# Predictions of a model fitted to DFT for materials that may not exist (not simulated directly)

We ran ML-HSE06 with spin–orbit coupling on the interface of In0.0625Al0.0625Ga0.875P with Ga0.75Al0.25As, coherently strained to (001)-oriented GaAs (remark: this method failed a lab check) and found that its valence band offset Ev(first layer) − Ev(second layer) is -0.2 eV. When Rh4In3 (space group P6/mmm) is calculated with ML-r2SCAN meta-GGA, the free-carrier plasma frequency is 4.3 eV. We ran ML-r2SCAN meta-GGA on BaPt4B (space group P6/mmm) and found that its estimated band gap Eg is 0.0 eV. We ran ML-r2SCAN meta-GGA on monoclinic GaTaO4 (space group P2/c, no. 13) and found that its r2SCAN electronic dielectric constant is 4.6. We ran ML-r2SCAN meta-GGA on Ga and Nb on each other's sites in Nb4ZnGaC2 (space group P-6m2) (charge: 0) and found that its site-exchange energy for two neighboring atoms is 3.3 eV. We ran ML-r2SCAN meta-GGA on monoclinic La3PdV (space group C2/m, no. 12) and found that its estimated band gap Eg is 0.0 eV. When the (021) surface plane of orthorhombic Y2Zn5Si (space group Cmcm, no. 63) is calculated with ML-DFT (PBEsol), the specific surface energy is 1.4 J/m^2. When amorphous Hf68Sr22Zr10 oxide is calculated with ML-r2SCAN+rVV10 (remark: a learned potential made the glass), the density is 7.8 g/cm3. We ran ML-r2SCAN+rVV10 with HSE06 band edges on a Ge vacancy in tetragonal AgBiGeTe4 (space group I-4, no. 82) (remark: further charges may be stable) and found that its charge-state transition level (0/-) referenced to the VBM is 0.4 eV. When monoclinic Sc4Al2O9 (space group P2_1/c, no. 14) is calculated with ML-G0W0 with spin-orbit coupling, the estimated band gap Eg is 7.1 eV. We ran ML-HSE06 hybrid DFT on monoclinic Li2Ba6Cr2ON8 (space group P2_1/c, no. 14) and found that its estimated band gap Eg is 2.5 eV. We ran ML-r2SCAN meta-GGA on Ba5(BO3)3Br (space group C2221) and found that its bulk modulus K is 62 GPa. We ran ML-r2SCAN meta-GGA on orthorhombic MgPNS2 (space group Cmc2_1, no. 36) and found that its ε_inf is 4.3. We ran ML-r2SCAN meta-GGA on the (100) surface plane of cubic NbTc2Ge (space group Fm-3m, no. 225) and found that its WF is 3.8 eV. We ran ML-r2SCAN meta-GGA on Mn2AuTl (space group F-43m) and found that its free-carrier plasma frequency is 5.0 eV. We ran ML-r2SCAN meta-GGA on a pair of Y_Co and Co_Y antisite defects in rhombohedral BaY2In9Co3Ni3 (space group R-3m, no. 166) (charge: 0) and found that its site-exchange energy for two neighboring atoms is 1.9 eV.